Approximate values: calculated results with some random noise added.

For Sn in Co at 400 K, approximate r2SCAN gives the Gibbs energy of GB segregation as -0.82 eV.
Going by approximate r2SCAN, the Gibbs energy of GB segregation for Ru in the W matrix (T = 700 K) should be -1.3 eV.
Turning to Al in the Pt matrix (T = 750 K), the approximate r2SCAN Gibbs energy of GB segregation amounts to about 0.27 eV.
In approximate r2SCAN, the Gibbs energy of GB segregation associated with Pd in Ir at 500 K is -0.58 eV.
The approximate r2SCAN result for the Gibbs energy of GB segregation of Co in Rh at 500 K is about -0.48 eV.
Approximate r2SCAN puts the Gibbs energy of GB segregation for In in the Ru matrix (T = 400 K) at -0.87 eV.
With the approximate r2SCAN functional, the Gibbs energy of GB segregation for Ge solute in hcp Co at 550 K works out to 0.07 eV.
We report the approximate r2SCAN Gibbs energy of GB segregation for Sn in the Au matrix (T = 500 K) as about -0.27 eV.
The Gibbs energy of GB segregation for Nb in the Al matrix (T = 500 K), according to approximate r2SCAN, is about -0.50 eV.
